Surrogate-model predictions for materials that may not exist

ML-r2SCAN+rVV10 run on non-crystalline Se0.68Ba0.32 (remark: a learned potential made the glass) finished: gravimetric density = 5.00 g cm⁻³
ML-r2SCAN+rVV10 run on non-crystalline Ge0.5Te0.22Sb0.19Sn0.09 (remark: a learned potential made the glass) finished: gravimetric density = 5.72 g cm⁻³
ML-r2SCAN+rVV10 run on amorphous Ir78Ba22 oxide (remark: a learned potential made the glass) finished: gravimetric density = 7.79 g cm⁻³
ML-r²SCAN run on a-Pd0.79B0.16W0.05 (remark: a learned potential made the glass) finished: gravimetric density = 9.90 g cm⁻³
ML-r2SCAN+rVV10 run on non-crystalline Te0.46Ge0.29As0.19S0.06 (remark: a learned potential made the glass) finished: gravimetric density = 5.13 g cm⁻³
ML-r²SCAN run on a-B0.38Ni0.3W0.21Ta0.11 (remark: a learned potential made the glass) finished: gravimetric density = 12.47 g cm⁻³
ML-r2SCAN+rVV10 run on non-crystalline silicon lanthanum aluminum oxynitride (La/(Si+La+Al) = 0.25, Al/(Si+La+Al) = 0.04, N/(N+O) = 0.31) (remark: a learned potential made the glass) finished: gravimetric density = 3.82 g cm⁻³
ML-r2SCAN+rVV10 run on non-crystalline zirconium hafnium oxynitride (Hf/(Zr+Hf) = 0.2, N/(N+O) = 0.11) (remark: a learned potential made the glass) finished: gravimetric density = 6.37 g cm⁻³